Machine-learning estimates, not calculations

Q: What does ML-hybrid DFT (HSE06) give for a complex of vanadium at an interstitial site and Fe at an interstitial site in Si?
A: The E_b for (Fe_i–vanadium_i)[+] formed from Fe_i[0] + vanadium_i[+] (energy cost of separating the pair) is 0.66 eV.

Task: estimate the ML-estimated HSE06 result for one Na atom in an interstitial position and a single Mo atom replacing Al on neighbouring sites in wurtzite AlN (P63mc).
Answer: binding energy (positive if they attract) (Mo_Al(-2) + Na_i(+1) → Mo_Al–Na_i(-1)) 1.93 eV